Output of a DFT surrogate for materials that may not exist (not simulated directly).

With ML-r2SCAN+U, we obtain for MnPtHfO$_6$ (P4$_2$nm) a maximum spin moment within an atomic sphere of 2.59 μ_B.

Calculations on NbRu$_3$Ga$_4$ (Im-3m) with ML-DFT (r2SCAN) yield a maximum spin moment within an atomic sphere of 0.51 μ_B.